{"compound": "BaPtGa6", "space_group": "P4/mmm", "system": "(100) face", "method": "ML-r2SCAN", "specific surface energy [J/m²]": 0.88}
{"compound": "Ge/Cd0.3125Mg0.6875S0.9375Se0.0625 interface, (110) orientation, at the in-plane lattice constant of Si", "method": "ML-HSE06 with spin–orbit coupling", "remark": "this method failed a lab check", "VBM of Ge relative to Cd0.3125Mg0.6875S0.9375Se0.0625 [eV]": 2.54}
{"compound": "SrFe2Ge2O8", "space_group": "P21/c", "system": "Fe on Sr's site", "method": "ML-r²SCAN with HSE06 band edges", "remark": "further charges may be stable", "(1+/0) CTL above the VBM [eV]": 2.04}
{"compound": "K4SiO4", "space_group": "P21/c", "system": "neutral O vacancy, O-rich", "method": "ML-r²SCANh", "energy of formation [eV]": 5.84}
{"compound": "Co2ReAu", "space_group": "Fm-3m", "method": "ML-r2SCAN", "heat of formation [eV atom⁻¹]": 0.26}
{"compound": "LuBe3Ga3O9", "space_group": "P-1", "system": "(20-3) surface", "method": "ML-r2SCAN", "ionization potential [eV]": 6.58}
{"compound": "In0.6875Al0.3125As/Zn0.4375Cd0.5625S0.6875Te0.3125 interface, (001) orientation, at the in-plane lattice constant of InP", "method": "ML-HSE06 with spin–orbit coupling", "remark": "this method failed a lab check", "VBM of In0.6875Al0.3125As relative to Zn0.4375Cd0.5625S0.6875Te0.3125 [eV]": 0.44}
{"compound": "P-3m1 TiTe2(0001) on top of Fm-3m NiSi2(111)", "method": "ML-r²SCAN+rVV10", "remark": "this method failed a lab check", "work of separation (WoS) [J/m²]": 0.59}
{"compound": "Zn(0001)–Mo2N(100) interface", "method": "ML-r²SCAN+rVV10", "remark": "this method failed a lab check", "interfacial cleavage energy [J/m²]": 2.21}
{"compound": "CaYPd2", "space_group": "Fm-3m", "method": "ML-r2SCAN", "estimated VBM–CBM gap [eV]": 0.00}
{"compound": "MgTe/ZnTe on CdTe(110)", "method": "ML-HSE06 with spin–orbit coupling", "remark": "this method failed a lab check", "VBM of MgTe relative to ZnTe [eV]": -0.90}
{"compound": "BaZr0.75Hf0.25O3/Sr0.5Pb0.5HfO3 interface, (001) orientation, at the in-plane lattice constant of KTa0.75Sb0.25O3", "method": "an ML model of a dielectric-dependent hybrid with spin–orbit coupling", "remark": "this method failed a lab check", "CBM of Sr0.5Pb0.5HfO3 relative to BaZr0.75Hf0.25O3 [eV]": -0.19}
{"compound": "BeTe(110)/ScAu interface", "method": "ML-r2SCAN", "interface energy [J/m²]": -0.13}
{"compound": "4H-SiC–a-Al0.7Zr0.3O1.65 interface", "method": "ML-r²SCAN with hybrid band edges", "remark": "a learned potential made the glass; this method failed a lab check", "CBM of Al0.7Zr0.3O1.65 relative to 4H-SiC [eV]": 0.99}
{"compound": "LaLiMo2O8", "space_group": "C2/m", "method": "ML-HSE06", "high-frequency dielectric constant ε∞": 3.43}
{"compound": "Ti3Si", "space_group": "P42/n", "method": "ML-r2SCAN", "heat of formation [eV atom⁻¹]": -0.53}
{"compound": "amorphous B39Mo32In29 oxide", "method": "ML-r²SCAN+rVV10", "remark": "a learned potential made the glass", "mass density [g/cm^3]": 4.66}
{"compound": "Pm-3m TiRu(111)/Fm-3m BaF2(111)", "method": "ML-r²SCAN+rVV10 with HSE06 band edges", "remark": "this method failed a lab check", "n-type Schottky barrier height [eV]": 2.22}
{"compound": "SbO(AsO4)", "space_group": "P212121", "system": "O vacancy, in the growth that favours it most", "method": "ML-r²SCAN with HSE06 band edges", "remark": "further charges may be stable", "formation energy (EF = Eg/2) [eV]": 0.87}
{"compound": "Y6Ta2ZnIn3S9", "space_group": "P1", "method": "ML-r2SCAN", "electron-phonon resistivity at 300 K [μΩ-cm]": 105}
{"compound": "amorphous Te35Si11S54", "method": "ML-r²SCAN+D3", "remark": "a learned potential made the glass", "estimated Eg (without band tails) [eV]": 1.42}
{"compound": "Sr2Sb2O7", "space_group": "Imma", "system": "vacancy-mediated O self-diffusion, ion charge: -2, path: the easiest", "method": "ML-r²SCAN on a learned potential's paths", "diffusion energy barrier [eV]": 0.88}
{"compound": "MgCd3S4", "space_group": "Pmn21", "system": "N on S's site", "method": "ML-HSE06", "remark": "further charges may be stable", "(0/1-) CTL above the VBM [eV]": 0.83}
{"compound": "CuHf6N4", "space_group": "P-3m1", "method": "ML-r2SCAN", "remark": "without LO-TO splitting", "highest phonon wavenumber at q = 0 (without LO–TO splitting) [cm^-1]": 564}